In₂AlN₃ (space group P6₃mc) was studied in ML-r²SCAN, where its valence-band hole effective mass equals 1.4 mₑ. amorphous Sb11As9Te76S4 was studied in ML-r2SCAN with HSE06's shift (remark: a learned potential made the glass; this method failed a lab check), where its predicted optical band gap E_g from the Tauc plot equals 0.5 eV. Within ML-r²SCAN, Rh2PtZn4 (space group I4/mmm) is found to have an intraband plasma frequency of 4.4 eV. Within ML-r2SCAN+rVV10, Li₂CO₃ (001) (zabuyelite type) covered by In (101) (remark: this method failed a lab check) is found to have a work of separation W_sep of 0.3 J/m². A C substitutional on O in Zn₂GaO₂N (space group Cmc2₁) was studied in ML-DD-RSH-CAM (remark: further charges may be stable), where its transition level ε(-1/0) measured from the VBM equals 2.6 eV. Within an ML model of a dielectric-dependent hybrid + spin-orbit coupling, the junction between β-AlIn₀.₂₅Ga₀.₇₅O₃ and β-AlGaO₃, pseudomorphic on β-Al₀.₇₅Ga₁.₂₅O₃(001) (remark: this method failed a lab check) is found to have a valence band offset ΔE_v (positive if lower in β-AlGaO₃) of 0.0 eV. Within ML-r²SCAN, melt-quenched amorphous Al₀.₄₃B₀.₂₂Ba₀.₁₉Si₀.₁₆O₁.₄₉ (remark: a learned potential made the glass) is found to have a dielectric constant κ (static) of 8. Within ML-r2SCANh, Ag₂ZnSiS₄ (space group P4̄2m) (remark: without LO-TO splitting) is found to have a maximum zone-center phonon frequency (no LO-TO splitting) of 518 cm-1. Within ML-r²SCAN, the (001) surface of LaNbSn2 (space group C2/m) is found to have a work function φ of 3.5 eV. IrMo on amorphous HfO2 was studied in ML-r²SCAN (remark: a learned potential made the glass; this method failed a lab check), where its gate electrode EWF equals 4.2 eV. Within ML-r2SCAN with HSE06 band edges, a F substitutional on O in Mg₂B₂O₅ (space group P1̄) (in the growth that favours it most) (remark: further charges may be stable) is found to have a midgap formation energy of 1.1 eV. Within ML-r2SCAN+rVV10, (H₃O)NO₃ (space group R3c) is found to have a predicted band-gap energy of 4.3 eV.